crystal; symmetry; case; method; remark; result
Bi2MgTiO6 (bismuth magnesium titanate); No. 14; -; ML-r²SCAN; -; r2SCAN-calculated ε_inf 6.4
Pm-3m Cu3Au(111) on Fm-3m CaS(100); -; -; ML-r2SCAN+rVV10 with HSE06 band edges; this method failed a lab check; n-SBH 1.0 eV
CsSmTe2; No. 166; (0001) facet, from the bulk band edges; ML-HSE06; 4f levels left out; IP 1.9 eV
YGa2/CdSe(000-1) Schottky contact; -; -; ML-r²SCAN; -; interface energy E_int -0.7 J/m^2
RuW17Se36; Amm2; -; ML-HSE06+D3; -; estimated bandgap 0.7 eV
Sc4BiSb3Se6Br4O22; No. 2; -; ML-HSE06; -; electronic contribution to the dielectric constant 3.9
MnIn2O4; No. 82; -; ML-r2SCAN+U; -; valence-band hole effective mass 6 m₀
Cu2CdSiTe2Se2; No. 42; Ni_Si; ML-HSE06; further charges may be stable; (0/+1) level relative to the valence band maximum 0.0 eV
BL GaGeS; -; -; ML-r2SCAN+rVV10; this method failed a lab check; work of separation 0.25 J/m^2
BaRhBi; No. 62; -; ML-r²SCAN; -; unscreened plasma frequency 2.7 eV
Ho3Ir11B4; No. 191; -; ML-r²SCAN; -; unscreened plasma frequency 3.1 eV
LaVSe2; R-3m; -; ML-r²SCAN; -; unscreened plasma frequency 2.3 eV